Compound	Symmetry	Functional	Bare intraband plasma frequency ħω_p [eV]
CaFePt2	R-3m	ML-DFT-r2SCAN	3.46
Ir2Pt3V3	P23	ML-DFT-r2SCAN	2.71